Machine-learning estimates, not calculations

We ran surrogate r²SCAN+rVV10 on P63mc MoN(10-10) on Fm-3m LiF(100) (remark: this method failed a lab check: work of separation) and found that its ideal work of separation is 0.74 J m-2.

We ran surrogate r²SCAN+rVV10 on Fd-3m LiZn(111) on Fm-3m Th(111) and found that its ideal work of separation is 1.53 J m-2.

We ran surrogate r²SCAN+rVV10 on Im-3m Fe(110) on Pm-3m YB6(110) and found that its ideal work of separation is 3.54 J m-2.

We ran surrogate r²SCAN+rVV10 on a PaIr₃ (100) (Pm-3m)/PbTiO₃ (100) (P4mm) junction (remark: this method failed a lab check: work of separation) and found that its ideal work of separation is 3 J m-2.